Estimated by a model fitted to DFT

tetragonal W5Si3(100) covered by WC-type MoP(10-10)
functional: ML-predicted r²SCAN+rVV10
interfacial work of separation: 2.38 J m⁻²

CuPd(110) on Al-ended Ti2AlN(0001) (211 MAX structure)
functional: ML-predicted r²SCAN+rVV10
remark: this method has passed no lab check, and failed one on pairs that react
interfacial work of separation: 4.01 J m⁻²

Rh(001) bonded to β-gallia-structured Al2O3(100)
functional: ML-predicted r²SCAN+rVV10
remark: this method failed a lab check: a work of adhesion's change between two substrates
interfacial work of separation: 0.93 J m⁻²

η′-Cu6Sn5(001) covered by tetragonal HfSiS(001)
functional: ML-predicted r²SCAN+rVV10
interfacial work of separation: 0.81 J m⁻²

cubic ZrIr3(100) covered by trigonal Ti2O(01-11)
functional: ML-predicted r²SCAN+rVV10
interfacial work of separation: 5.28 J m⁻²

rhombohedral NaTmS2(10-14) covered by rhombohedral La4Ti3O12(10-14)
functional: ML-predicted r²SCAN+rVV10
interfacial work of separation: 0.89 J m⁻²

cubic TmMg(100) covered by cubic ThN(100)
functional: ML-predicted r²SCAN+rVV10
interfacial work of separation: 2.72 J m⁻²

pyrite-type PdAs2(110) covered by cubic Fe3O4(100)
functional: ML-predicted r²SCAN+rVV10
interfacial work of separation: 1.11 J m⁻²

tetragonal InGaAs2(100) [zincblende (110)] covered by cubic NbN(100)
functional: ML-predicted r²SCAN+rVV10
remark: this method failed a lab check: work of separation
interfacial work of separation: 1.08 J m⁻²

tetragonal Zr5Te4(110) covered by TaN(10-11) [P-6m2]
functional: ML-predicted r²SCAN+rVV10
interfacial work of separation: 2.45 J m⁻²

fluorite-type PtIn2(110) covered by cubic Mo3Si(100)
functional: ML-predicted r²SCAN+rVV10
interfacial work of separation: 2.83 J m⁻²

Pb(111) bonded to SrMoO3(110)
functional: ML-predicted r²SCAN+rVV10
remark: this method has passed no lab check, and failed one on pairs that react
interfacial work of separation: 0.76 J m⁻²

P63/mmc Lu(0001) on P42/nmc HfO2(101)
functional: ML-predicted r²SCAN+rVV10
remark: this method failed a lab check: work of separation
interfacial work of separation: 2.57 J m⁻²

orthorhombic CoAsS(100) covered by cubic HfW2(100)
functional: ML-predicted r²SCAN+rVV10
remark: this method failed a lab check: work of separation
interfacial work of separation: 4.27 J m⁻²

SiO2(001) [P41212] covered by rhombohedral NiCl2(0001)
functional: ML-predicted r²SCAN+rVV10
interfacial work of separation: 0.3 J m⁻²

cubic CoSi(100) covered by MAX-phase Ti2GaN(0001)
functional: ML-predicted r²SCAN+rVV10
interfacial work of separation: 4.64 J m⁻²

tetragonal Hf3Te2(001) covered by hexagonal Hf(0001)
functional: ML-predicted r²SCAN+rVV10
interfacial work of separation: 1.66 J m⁻²

orthorhombic Ag2BaSnSe4(001) covered by α-Ta(100)
functional: ML-predicted r²SCAN+rVV10
remark: this method failed a lab check: work of separation
interfacial work of separation: 2.58 J m⁻²

perovskite GdScO3(001) covered by tetragonal Y2BiO2(001)
functional: ML-predicted r²SCAN+rVV10
remark: this method failed a lab check: work of separation
interfacial work of separation: 1.64 J m⁻²

cubic Ir3Ge7(100) covered by orthorhombic CuTe(001)
functional: ML-predicted r²SCAN+rVV10
interfacial work of separation: 0.65 J m⁻²

C15 MgCu2(111) covered by B2 VTc(110)
functional: ML-predicted r²SCAN+rVV10
interfacial work of separation: 3.72 J m⁻²

P4/mmm FePt(101) on I4/mmm TiAl3(101)
functional: ML-predicted r²SCAN+rVV10
interfacial work of separation: 3.87 J m⁻²

cubic MgSe(100) covered by orthorhombic FeAl3Si2(001)
functional: ML-predicted r²SCAN+rVV10
remark: this method failed a lab check: work of separation
interfacial work of separation: 0.88 J m⁻²

hexagonal SrP(10-10) covered by rhombohedral B6P(01-12)
functional: ML-predicted r²SCAN+rVV10
interfacial work of separation: 1.7 J m⁻²